Estimates from a network trained on simulations for real and hypothetical materials

- tetragonal CuGaMg2Se4 (I-42m, tetragonal), Mo-on-Cu substitution (Mo_Cu), in the growth regime where the defect forms most readily: ML-r²SCAN with HSE06 band edges (remark: further charges may be stable) formation energy ΔEf with the Fermi level at the center of the bandgap 2.82 eV
- amorphous Ni42Ta35Mo23: ML-DFT (r2SCAN) (remark: a learned potential made the glass) density 12.78 g/cm3
- cubic BeHg3S4 (P-43m, cubic), Hg-on-S antisite defect (Hg_S), in the growth regime where the defect forms most readily: ML-r²SCAN+rVV10 with HSE06 band edges (remark: further charges may be stable) formation energy ΔEf with the Fermi level at the center of the bandgap 0.63 eV
- film of LaLuO3(100) on MnPt(001), fit 3: ML-r²SCAN+rVV10 (remark: this method failed a lab check) separation work 2.06 J m-2